Estimated by a model fitted to DFT

Task: estimate the ML-predicted r2SCAN+rVV10 result for a rhombohedral nickel(II) sulfide (11-20)/fcc copper (110) stack.
Answer: interface separation energy 2.21 J m⁻²

Task: estimate the ML-predicted r2SCAN+rVV10 result for Fm-3m CoSi2(110) on Cmcm TaB(010).
Answer: interface separation energy 4.67 J m⁻²

Q: What does ML-predicted r2SCAN+rVV10 give for a cubic BaMoO3 (110)/cubic magnesium aluminate (110) stack (remark: this method failed a lab check: work of separation)?
A: The interface separation energy is 2.74 J m⁻².

Q: What does ML-predicted r2SCAN+rVV10 give for an orthorhombic rubidium tetrachlorozincate (010)/post-perovskite CaPtO3 (110) stack?
A: The interface separation energy is 0.78 J m⁻².

Q: What does ML-predicted r2SCAN+rVV10 give for I41md NbAs(001) on Fm-3m SrO(100) (remark: this method failed a lab check: work of separation)?
A: The interface separation energy is 1.26 J m⁻².

Q: What does ML-predicted r2SCAN+rVV10 give for P63/mcm Hf5Si3(10-10) on F-43m HoNiSb(110) (remark: this method failed a lab check: work of separation)?
A: The interface separation energy is 2.83 J m⁻².

Task: estimate the ML-predicted r2SCAN+rVV10 result for a tetragonal ditantalum boride (101)/tetragonal scandium vanadate (101) stack (remark: this method failed a lab check: work of separation).
Answer: interface separation energy 2.56 J m⁻²

Q: What does ML-predicted r2SCAN+rVV10 give for a cubic lanthanum dihydride (111)/trigonal nickel ditelluride (0001) stack?
A: The interface separation energy is 1.97 J m⁻².

Task: estimate the ML-predicted r2SCAN+rVV10 result for a cubic TiW (100) [bcc (100)]/cubic cobalt disilicide (111) stack.
Answer: interface separation energy 4.31 J m⁻²

Q: What does ML-predicted r2SCAN+rVV10 give for a cubic Sr3SnO (100)/tetragonal Hf5Te4 (100) stack?
A: The interface separation energy is 0.72 J m⁻².

Q: What does ML-predicted r2SCAN+rVV10 give for a 3C-Ag (100)/rhombohedral SmSI (0001) stack (remark: this method failed a lab check: work of separation)?
A: The interface separation energy is 0.43 J m⁻².

Task: estimate the ML-predicted r2SCAN+rVV10 result for Im-3m Mo(110) on F-43m ZnS(111)B (remark: this method failed a lab check: work of separation).
Answer: interface separation energy 2.28 J m⁻²

Task: estimate the ML-predicted r2SCAN+rVV10 result for a hexagonal dihafnium sulfide (0001)/hexagonal thulium (0001) stack.
Answer: interface separation energy 3.39 J m⁻²

Task: estimate the ML-predicted r2SCAN+rVV10 result for a pyrite-type palladium diarsenide (111)/rhombohedral Sb2Te2Se (0001) stack (remark: this method failed a lab check: work of separation).
Answer: interface separation energy 0.77 J m⁻²

Task: estimate the ML-predicted r2SCAN+rVV10 result for a hexagonal hafnium diboride (0001)/cubic lead telluride (111) stack (remark: this method failed a lab check: work of separation).
Answer: interface separation energy 2.57 J m⁻²

Q: What does ML-predicted r2SCAN+rVV10 give for Fd-3m LuIr2(111) on R-3c Ni3C(01-12)?
A: The interface separation energy is 4.57 J m⁻².